Surrogate-model predictions

Calculations on a film of cubic Co<sub>2</sub>MnGe(110) on cubic ScAl<sub>3</sub>(111) with ML-r2SCAN+rVV10 yield an ideal work of separation (W<sub>sep</sub>) of 3.47 J m⁻².